Estimated by a model fitted to DFT

| formula | theory | remark | work of separation [J/m²] |
|---|---|---|---|
| cubic RbCl(110) on a thortveitite-type In$_{2}$Si$_{2}$O$_{7}$(010) substrate | estimated r2SCAN+rVV10 | - | 1.11 |
| spinel MgIn$_{2}$S$_{4}$(100) on a cubic Cu$_{3}$TaS$_{4}$(100) substrate | estimated r2SCAN+rVV10 | - | 0.6 |
| Im-3m Mo(110) on Pmmn TaNi3(010) | estimated r2SCAN+rVV10 | - | 5.08 |
| InSe(0001) [P6$_{3}$/mmc] on a trigonal SnS$_{2}$(0001) substrate | estimated r2SCAN+rVV10 | - | 0.19 |
| CsCl-type YbPd(111) on a hexagonal CdS(0001)A substrate | estimated r2SCAN+rVV10 | this method failed a lab check: work of separation | 1.79 |
| orthorhombic TiSi(210) on a cubic C(100) substrate | estimated r2SCAN+rVV10 | this method failed a lab check: work of separation | 2.98 |
| tetragonal Nb$_{3}$B$_{2}$(100) on a hcp Os(10$\bar{1}$0) substrate | estimated r2SCAN+rVV10 | - | 5.75 |
| cubic ScPt$_{3}$(100) on a tetragonal ZnGeP$_{2}$(100) substrate | estimated r2SCAN+rVV10 | this method failed a lab check: work of separation | 2.95 |
| Immm Ti3B4(001) on Ibam V6Si5(011) | estimated r2SCAN+rVV10 | - | 3.61 |
| rhombohedral RbSmO$_{2}$(0001) on a cubic ZrO$_{2}$(111) substrate | estimated r2SCAN+rVV10 | - | 0.36 |
| monoclinic Ni$_{3}$Sn$_{4}$(20$\bar{1}$) on a trigonal Nd$_{2}$O$_{2}$S(0001) substrate | estimated r2SCAN+rVV10 | this method failed a lab check: work of separation | 0.87 |
| MoSi2-type TaNi$_{2}$(001) on a B$_{27}$-TiB(001) substrate | estimated r2SCAN+rVV10 | - | 5.32 |